# ML estimates for materials that may not exist (not first-principles results)

When TiPbCl6 (space group R3) is calculated with ML-HSE06 hybrid DFT, the estimated band gap is 3.0 eV. We ran ML-HSE06 hybrid DFT on Cs2BaH4 (space group Pmmn, orthorhombic) and found that its estimated band gap is 3.4 eV. We ran ML-evGW0 on SrYNpO6 (space group P-31c, trigonal) and found that its estimated band gap is 4.0 eV. When SrScFeF8 (space group C2) is calculated with ML-HSE06 hybrid DFT, the estimated band gap is 5.5 eV. When CuZn2InSe4 (space group I-42m, tetragonal) is calculated with ML-HSE06 hybrid DFT, the estimated band gap is 1.5 eV. We ran ML-HSE06 hybrid DFT on Li2CaThS4 (space group P2/m) and found that its estimated band gap is 3.0 eV. We ran ML-HSE06 hybrid DFT on Cs8NaPrZr3As8 (space group P222) (remark: 4f levels left out) and found that its estimated band gap is 1.5 eV. When Y2O2Te (space group P-3m1, trigonal) is calculated with ML-HSE06 hybrid DFT, the estimated band gap is 1.3 eV. When HfMnSb (space group Pnma) is calculated with ML-HSE06 hybrid DFT, the estimated band gap is 0.0 eV. When Y12CuTe6P2S6 (space group R3m, rhombohedral) is calculated with ML-HSE06 hybrid DFT, the estimated band gap is 0.0 eV. When SrCuF6 (space group R-3m, rhombohedral) is calculated with ML-HSE06 hybrid DFT, the estimated band gap is 0.0 eV. We ran ML-HSE06 hybrid DFT on Cu4ZnO5 (space group C2/c, monoclinic) and found that its estimated band gap is 2.9 eV. We ran ML-HSE06 hybrid DFT on Ni24Ge7S6 (space group P4_1, tetragonal) and found that its estimated band gap is 0.0 eV. We ran ML-GW (G0W0 from r²SCAN) on V4Ga3Te2S10 (space group R32) and found that its estimated band gap is 0.9 eV. We ran ML-HSE06 hybrid DFT on TlHgSe (space group C2/m, monoclinic) and found that its estimated band gap is 0.7 eV. When La6SnO12 (space group P-1, triclinic) is calculated with ML-HSE06 hybrid DFT, the estimated band gap is 0.7 eV. We ran ML-evGW0 on Gd2HfS5 (space group Pnma, orthorhombic) and found that its estimated band gap is 2.5 eV. We ran ML-HSE06 hybrid DFT on Gd2Mn3Fe6Al8 (space group C2/m, monoclinic) and found that its estimated band gap is 0.0 eV. When Sr6PN2F3 (space group C2/m, monoclinic) is calculated with ML-HSE06 hybrid DFT, the estimated band gap is 2.2 eV. We ran ML-HSE06 hybrid DFT on Cs5Hg5Pb2Br11 (space group I4/mmm, tetragonal) and found that its estimated band gap is 1.0 eV. We ran ML-HSE06 hybrid DFT on BaSr(SiN2)Cl2 (space group Cm, monoclinic) and found that its estimated band gap is 4.3 eV. When NaLiGa2Si4O12 (space group P4/mmm) is calculated with ML-HSE06 hybrid DFT, the estimated band gap is 6.2 eV. We ran an ML model of an optimally tuned hybrid with spin-orbit coupling on LiAgGa2S4 (space group Pc) and found that its estimated band gap is 3.8 eV. We ran ML-HSE06 hybrid DFT on AgSn2SbSe4 (space group Fmm2, orthorhombic) and found that its estimated band gap is 0.0 eV. We ran ML-HSEsol on KAs3H (space group P1) and found that its estimated band gap is 1.5 eV. We ran ML-HSE06 hybrid DFT on MgAl2SbPS4 (space group P3m1, trigonal) and found that its estimated band gap is 1.8 eV. When SnTe2 (space group P-3m1, trigonal) is calculated with ML-HSE06 hybrid DFT, the estimated band gap is 0.0 eV. When Na2SbO2(PO4) (space group Pnma, orthorhombic) is calculated with ML-HSE06 hybrid DFT, the estimated band gap is 4.7 eV. We ran ML-HSE06 hybrid DFT on SrCu2GeS4 (space group P3_221, trigonal) and found that its estimated band gap is 2.4 eV. We ran an ML model of an optimally tuned hybrid on MgZrO3 (space group R-3, rhombohedral) and found that its estimated band gap is 7.3 eV. We ran ML-HSE06 hybrid DFT on NaCe2N3 (space group Fddd) and found that its estimated band gap is 2.4 eV. When NaMg2InSe4 (space group P-42m, tetragonal) is calculated with ML-HSE06 hybrid DFT, the estimated band gap is 2.7 eV.